Estimates for ideal, clean interfaces

* ZnTe(111)B/La$_2$GeI$_2$(0001) interface: ML-predicted r2SCAN+rVV10 work of separation 0.19 J/m²
* Hf$_2$S(10$\bar{1}$0)/Bi$_2$O$_2$Se(101) interface: ML-predicted r2SCAN+rVV10 (remark: this method failed a lab check: work of separation) work of separation 1.66 J/m²
* LaCd(110)/Zn(0001) interface: ML-predicted r2SCAN+rVV10 work of separation 1.77 J/m²
* ZnWO$_4$(010)/GaAsO$_4$(01$\bar{1}$2) interface: ML-predicted r2SCAN+rVV10 work of separation 0.58 J/m²
* hexagonal C(0001)/TaNi$_3$(001) interface: ML-predicted r2SCAN+rVV10 work of separation 0.9 J/m²
* Fddd TiSi2(010) on P63/mmc MoSe2(0001): ML-predicted r2SCAN+rVV10 (remark: this method failed a lab check: work of separation) work of separation 0.48 J/m²
* Th(111)/Ga$_2$AsP(100) [zincblende (110)] interface: ML-predicted r2SCAN+rVV10 (remark: this method failed a lab check: work of separation) work of separation 2.32 J/m²
* TaB$_2$(0001)/NiSb$_2$(101) interface: ML-predicted r2SCAN+rVV10 work of separation 3.07 J/m²
* Ti(10$\bar{1}$1)/BaO$_2$H$_2$(001) interface: ML-predicted r2SCAN+rVV10 (remark: this method failed a lab check: work of separation) work of separation 1.54 J/m²
* VN(100)/FeRh(100) interface: ML-predicted r2SCAN+rVV10 work of separation 4.9 J/m²
* Im-3m Cr(110) on Pm-3n W(110): ML-predicted r2SCAN+rVV10 work of separation 4.61 J/m²
* P4/mbm Nb3B2(100) on Fm-3m HfN(100): ML-predicted r2SCAN+rVV10 work of separation 3.73 J/m²
* δ-NbN(100)/BiOBr(001) interface: ML-predicted r2SCAN+rVV10 (remark: this method failed a lab check: work of separation) work of separation 0.58 J/m²
* YNi$_2$(100)/Nb$_4$O$_5$(100) interface: ML-predicted r2SCAN+rVV10 work of separation 3.34 J/m²
* IrO$_2$(110)/Ni(100) interface: ML-predicted r2SCAN+rVV10 work of separation 2.94 J/m²
* Fd-3m ScNi2(100) on R-3c Al2O3(11-23): ML-predicted r2SCAN+rVV10 (remark: this method failed a lab check: work of separation) work of separation 2.7 J/m²